Estimated by a model fitted to DFT

Si, pair made of interstitial vanadium and a substitutional fluorine atom | ML-hybrid DFT (HSE06) | binding energy E_b (F_Si^+ + vanadium_i^+ -> (F_Si-vanadium_i)^2+, positive means attraction): 1.39 eV